# A fitted model's guesses for possibly hypothetical materials

With ML-r2SCAN+rVV10 with HSE06 band edges, we obtain for Fm-3m Ag(100) on F-43m AlSb(110) (remark: this method failed a lab check) a Schottky barrier to the conduction band of 1.03 eV.

With ML-r2SCAN, we obtain for PdGa on In2AsP(001) a specific interfacial energy of 0.84 J/m^2.

Calculations on the β-Al1.25In0.5Ga0.25O3/β-In0.25Al0.75GaO3 interface on β-AlGaO3(001) with an ML model of a dielectric-dependent hybrid with spin–orbit coupling (remark: this method failed a lab check) yield a band offset CBM(β-Al0.75In0.25GaO3) − CBM(β-Al1.25In0.5Ga0.25O3) of 0.06 eV.

With ML-r2SCAN+rVV10, we obtain for C32H40N2O2 (P-1) an electron effective mass m* of 6.7 mₑ.

With ML-r2SCAN, we obtain for Al4RaSb2O12 (P2/c) an electron effective mass m* of 0.44 mₑ.

With ML-r2SCAN, we obtain for a neutral vacant Pt site in Pt2Ho5Se2 (Cmce) (Pt-rich chemical potentials) a defect formation energy of 3.51 eV.

Calculations on MgCa2As2 (Ibam) with ML-r2SCAN+rVV10 yield a direction-averaged phonon thermal conductivity of the isotopically pure crystal at 300 K from the Boltzmann transport equation with r2SCAN of 2.66 W/(m·K).

With ML-r2SCAN, we obtain for Pd5In3/BeTe(001) a specific interfacial energy of 0.82 J/m^2.

With ML-r2SCAN+rVV10 and PBEsol, we obtain for GdKSe2 (R-3m) an electronic dielectric constant of 5.76.

With an ML model of the study of adsorption in HSE06 (starting from r2SCAN's structures), we obtain for a (100)-oriented BiLa4Te3 surface (Pm-3m) an E_ads of CO (HSE06) of -0.65 eV.

With ML-HSE06 with spin–orbit coupling, we obtain for GaSb/Al0.1875Ga0.8125As on GaAs0.875P0.125(001) (remark: this method failed a lab check) a band offset CBM(Al0.1875Ga0.8125As) − CBM(GaSb) of 0.02 eV.

Calculations on a bilayer of PbP2Te2S2 with ML-r2SCAN+rVV10 (remark: this method failed a lab check) yield a separation energy per unit area of 0.272 J/m^2.

With ML-PBEsol, we obtain for a (31-1)-oriented Sn3AlSr2 surface (Cm) a surface energy per unit area of 0.54 J/m^2.

With ML-r2SCAN+rVV10 with HSE06 band edges, we obtain for rhombohedral Al2O3(01-12) on a monoclinic ScNbO4(010) substrate a band offset VBM(Al2O3) − VBM(ScNbO4) of 0.49 eV.

Calculations on ordered Zn0.5Cd0.5S (Pca21) with ML-r2SCAN, without spin-orbit coupling, over all directions yield an electron effective mass m* of 0.192 mₑ.

Calculations on amorphous Nb38Si36Y26 oxide with ML-r2SCAN+rVV10 (remark: a learned potential made the glass) yield a Young modulus of 79 GPa.

With an ML model of a learned potential, we obtain for a-Si0.5Al0.42Ti0.08O1.79 a mass density of 2.47 g/cm^3.

With ML-r2SCAN+rVV10, we obtain for GaBa3Te4Br (I4/mcm) a B0 of 32.3 GPa.

With ML-r2SCAN+rVV10 with HSE06 band edges, we obtain for the Co(0001)/ZnAl2O4(001) interface a Schottky barrier to the conduction band of 2.65 eV.

With an ML model of a dielectric-dependent hybrid with spin–orbit coupling, we obtain for AgNbO3/KNbO3 on Sr0.5Pb0.5HfO3(001) (remark: this method failed a lab check) a band offset CBM(KNbO3) − CBM(AgNbO3) of -0.01 eV.

Calculations on HfTeSBr2 (Pnma) with ML-r2SCAN+rVV10 yield a ΔHf of -1.22 eV atom⁻¹.

With ML-r2SCAN and r2SCAN+rVV10, we obtain for AgMgYCa2Se5 (C2) a static dielectric constant ε0 of 17.5.

With an ML model of the study of adsorption in HSE06+D4 (starting from r2SCAN's structures), we obtain for a (013)-oriented Pt2Zr surface (Immm) an adsorption energy ΔE_O calculated with HSE06+D4 of -1.00 eV.

Calculations on Mo in Pd at 400 K with ML-r2SCAN yield a free energy of solute segregation to grain boundaries of -0.19 eV.